Estimates for ideal, clean interfaces

Fd-3m Mg2GeO4(110) deposited on Pnma CaZrO3(100) was studied in estimated r2SCAN+rVV10, where its work of separation equals 3.25 J/m².
F-43m LiAlGe(110) deposited on Fm-3m NaI(100) was studied in estimated r2SCAN+rVV10, where its work of separation equals 0.27 J/m².
P63/m Ti3Se4(10-10) on P21/m Nb2Se3(10-1) was studied in estimated r2SCAN+rVV10, where its work of separation equals 1.61 J/m².
Within estimated r2SCAN+rVV10, Cmcm NiB(010) deposited on Pm-3m Ni3Si(110) is found to have a work of separation of 4.02 J/m².
I4/mcm CoSn2(110) deposited on P6_322 BaAl2O4(0001) was studied in estimated r2SCAN+rVV10 (remark: this method failed a lab check: work of separation), where its work of separation equals 1.23 J/m².
Within estimated r2SCAN+rVV10, Pm-3m LiTl(100) on P42/nmc HfO2(100) (remark: this method failed a lab check: work of separation) is found to have a work of separation of 1.77 J/m².
P63/mmc Mg(0001) on I-4 Cu2ZnSnSe4(100) was studied in estimated r2SCAN+rVV10 (remark: this method failed a lab check: work of separation), where its work of separation equals 1.26 J/m².
Within estimated r2SCAN+rVV10, Cmcm FeAl6(100) on Cmcm Hf3AlN(010) is found to have a work of separation of 3.63 J/m².